Surrogate-model predictions

Compound  Case  Method  Binding energy (positive if they attract) (C_Hf(+1) + In_Hf(0) → C_Hf–In_Hf(+1)) [eV]
monoclinic hafnium oxide  C_Hf–In_Hf center  ML-predicted HSE  0.96